Estimated by a model fitted to DFT

Compound; Theory; Remark; Work of separation [J/m²]
rhombohedral As(0001)/rhombohedral RbTmS2(10-14); ML-r2SCAN+rVV10; this method failed a lab check: work of separation; 0.34